Estimates for ideal, clean interfaces

orthorhombic Zn₂SnO₄ (001) [spinel (100)] on tetragonal RbN₃ (001); ML-r²SCAN+rVV10; work of separation 0.77 J/m²
fcc Ag (110) on tetragonal BaSrTi₂O₆ (100) [perovskite (110)]; ML-r²SCAN+rVV10 (remark: this method failed a lab check: work of separation); work of separation 0.91 J/m²
rhombohedral Ti₅Al₂C₃ (0001) on MAX-phase Ti₂GaN (101̄1); ML-r²SCAN+rVV10; work of separation 4 J/m²
β-K₂SO₄ (001) on β-ThCl₄ (100); ML-r²SCAN+rVV10; work of separation 0.17 J/m²
Fm-3m HgPo(100) on P4/mmm FePt(001); ML-r²SCAN+rVV10; work of separation 2.81 J/m²
tetragonal SnO₂ (110) on orthorhombic Ba₂ZnAs₂ (010); ML-r²SCAN+rVV10; work of separation 1.3 J/m²
Pnma GeSe(001) on R-3m UO2F2(0001); ML-r²SCAN+rVV10; work of separation 0.18 J/m²
Pb (001)/OsO₂ (110) interface; ML-r²SCAN+rVV10 (remark: this method has passed no lab check, and failed one on pairs that react); work of separation 1.36 J/m²
P63/mmc WB2(0001) on Cmcm SrSn(010); ML-r²SCAN+rVV10; work of separation 1.86 J/m²
orthorhombic InGaN₂ (010) [wurtzite (10-10)] on hexagonal AlN (112̄0); ML-r²SCAN+rVV10; work of separation 2.1 J/m²
tetragonal HfO₂ (001) on tetragonal BaSrTi₂O₆ (110) [perovskite (100)]; ML-r²SCAN+rVV10; work of separation 1.55 J/m²
trigonal La₂O₃ (0001) on tetragonal AgAuF₄ (112); ML-r²SCAN+rVV10; work of separation 0.88 J/m²
hexagonal BaAg₅ (101̄0) on orthorhombic Mg₂SiO₄ (100); ML-r²SCAN+rVV10 (remark: this method failed a lab check: work of separation); work of separation 1.51 J/m²
orthorhombic W₂C (010) on B2 PrMg (100); ML-r²SCAN+rVV10; work of separation 3.51 J/m²
half-Heusler LiAlSi (100) on cubic CsBr (110); ML-r²SCAN+rVV10; work of separation 0.52 J/m²
cubic GaP (111)B on hexagonal Si₃N₄ (0001); ML-r²SCAN+rVV10; work of separation 2.55 J/m²
C15 HfMo₂ (111) on orthorhombic TcP₃ (100); ML-r²SCAN+rVV10 (remark: this method failed a lab check: work of separation); work of separation 4.42 J/m²
orthorhombic HfSi₂ (021) on perovskite CaSnO₃ (001); ML-r²SCAN+rVV10 (remark: this method failed a lab check: work of separation); work of separation 1.98 J/m²
rock-salt ThSe (100) on fcc Al (111); ML-r²SCAN+rVV10; work of separation 1.49 J/m²
cubic MgAu (111) on β-Ta₂N (0001); ML-r²SCAN+rVV10; work of separation 3.12 J/m²
bcc W (110) on hexagonal Tc (101̄1); ML-r²SCAN+rVV10; work of separation 5.96 J/m²
Pd (111)/O-terminated PtCoO₂ (0001) interface; ML-r²SCAN+rVV10 (remark: this method has passed no lab check, and failed one on pairs that react); work of separation 2.88 J/m²
cubic BP (110) on rhombohedral Tl₂O (0001); ML-r²SCAN+rVV10; work of separation 0.4 J/m²
orthorhombic InBr (010) on orthorhombic Ba₂ZnBi₂ (010); ML-r²SCAN+rVV10; work of separation 0.53 J/m²